Approximate values from a learned model for possibly hypothetical materials (not calculations):

We ran ML-r²SCAN on TaVCu2 (P4/mmm) and found that its resistivity times mean free path along best axis is 9.6 ×10⁻¹⁶ Ω m². We ran ML-r²SCAN on Rh2ZnNi2 (I4/mmm) and found that its resistivity times mean free path along best axis is 7.9 ×10⁻¹⁶ Ω m².